## amorphous SiO<sub>2</sub>–HfO<sub>2</sub> dielectric stack incorporating a layer of Ca–Bi–O with cation fractions of 75% Ca and 25% Bi
ML-r²SCAN results
remark: a learned potential made the glass; this method failed a lab check; the HfO2 is largely crystalline
V<sub>th</sub> shift: -0.916 V

## Os3Zr on amorphous HfO2
ML-r²SCAN results
remark: a learned potential made the glass; this method failed a lab check
gate electrode EWF: 3.96 eV

## Re<sub>5</sub>In<sub>2</sub>Al<sub>3</sub>Si<sub>3</sub>P<sub>2</sub> (Imm2, no. 44), (010)-oriented surface, from the bulk band edges
ML-HSE06 results
ionization potential: 4.50 eV

## a-Se<sub>0.48</sub>Ge<sub>0.34</sub>Te<sub>0.18</sub>
ML-r2SCAN+rVV10 results
remark: a learned potential made the glass
Young's modulus of elasticity: 18.6 GPa

## YSi<sub>6</sub>TeAuS<sub>10</sub> (P-1, no. 2)
ML-r2SCAN+rVV10 results
m<sub>h</sub>*: 2.44 mₑ

## HfPtTeSe<sub>6</sub> (P-31c, no. 163)
ML-HSE06 results
estimated energy gap: 0.65 eV

## a-B<sub>0.35</sub>Na<sub>0.29</sub>Y<sub>0.21</sub>Ge<sub>0.15</sub>O<sub>1.28</sub>
ML-r2SCAN with HSE06's shift results
remark: a learned potential made the glass; this method failed a lab check
estimated Tauc band gap: 5.52 eV

## junction between K<sub>0.5</sub>Na<sub>0.5</sub>Nb<sub>0.5</sub>Sb<sub>0.5</sub>O<sub>3</sub> and KNbO<sub>3</sub> on NaNbO<sub>3</sub>(001)
an ML model of a dielectric-dependent hybrid + spin-orbit coupling results
remark: this method failed a lab check
conduction band step from K<sub>0.5</sub>Na<sub>0.5</sub>Nb<sub>0.5</sub>Sb<sub>0.5</sub>O<sub>3</sub> to KNbO<sub>3</sub>: -1.61 eV

## a-Te<sub>0.39</sub>Se<sub>0.37</sub>Sb<sub>0.12</sub>Si<sub>0.12</sub>
ML-r2SCAN+D3 results
remark: a learned potential made the glass
ΔE<sub>f</sub>: -0.11 eV/atom

## Cu<sub>3</sub>Au(111)/La<sub>2</sub>O<sub>3</sub>(0001) (A-type sesquioxide structure)
ML-r2SCAN+rVV10 results
remark: this method failed a lab check
work of separation: 0.91 J/m2

## junction between ZnSTe (Te content 12.5%) and Hg<sub>0.1875</sub>Cd<sub>0.5</sub>Mg<sub>0.3125</sub>S on Zn<sub>0.6875</sub>Cd<sub>0.3125</sub>S(001)
ML-HSE06 + spin-orbit coupling results
remark: this method failed a lab check
conduction band step from ZnS<sub>0.875</sub>Te<sub>0.125</sub> to Hg<sub>0.1875</sub>Cd<sub>0.5</sub>Mg<sub>0.3125</sub>S: -0.92 eV

## Zn<sub>3</sub>Ge<sub>2</sub>Te<sub>5</sub> (Cm, no. 8), (100)-oriented surface
ML-r2SCAN+rVV10 results
ionization potential: 4.89 eV

## Al<sub>2</sub>In<sub>3</sub>AsSb<sub>4</sub> (R3m, no. 160), (11-20)-oriented surface
ML-r2SCAN+rVV10 results
ionization potential: 4.89 eV

## Fm-3m Al(100) on Ibam Na3AgO2(001)
ML-r2SCAN+rVV10 results
remark: this method failed a lab check
work of separation: 1.28 J/m2

## TiFe2 on GaN(0001)
ML-r2SCAN with HSE06 band edges results
remark: this method failed a lab check
electron Schottky barrier: 0.51 eV

## Sc<sub>27</sub>S<sub>50</sub> (P1, no. 1), (110)-oriented surface
ML-RPBE results
RPBE adsorption energy of H: -0.71 eV

## C<sub>8</sub>H<sub>12</sub>ClNO<sub>6</sub> (P-1, no. 2)
ML-HSE06 results
optical dielectric constant: 2.58

## SnGaZnSb<sub>3</sub> (Pmmn, no. 59)
ML-HSE06 results
estimated energy gap: 0.00 eV

## Y<sub>5</sub>Au<sub>7</sub>La (Imm2, no. 44)
ML-r²SCAN results
estimated energy gap: 0.00 eV

## WNiGa<sub>6</sub> (R-3m, no. 166), (0001)-oriented surface
an ML model of the study of adsorption in HSE06+D4 (starting from r2SCAN's structures) results
energy change on hydrogen adsorption using the HSE06 hybrid functional with Grimme's D4 dispersion: -0.39 eV

## Ga<sub>2</sub>Ta<sub>5</sub>Sb (Fmmm, no. 69), (111)-oriented surface
an ML model of the study of adsorption in HSE06 (starting from r2SCAN+rVV10's structures) results
sulfur adsorption energy calculated with the HSE06 hybrid functional: -3.30 eV

## Al<sub>8</sub>Mn<sub>4</sub>Zr (I4/mmm, no. 139), (100)-oriented surface
ML-r²SCAN results
specific surface energy: 1.58 J/m2

## CaBaSiSbBrO<sub>5</sub> (Cmcm, no. 63), O antisite on the Br site, growth conditions giving the lowest defect formation energy
ML-r2SCAN with HSE06 band edges results
remark: further charges may be stable
formation energy (E<sub>F</sub> = E<sub>g</sub>/2): 1.74 eV

## Si(001) covered by Sc<sub>3</sub>In
ML-r2SCAN with HSE06 band edges results
remark: this method failed a lab check
electron Schottky barrier: 0.11 eV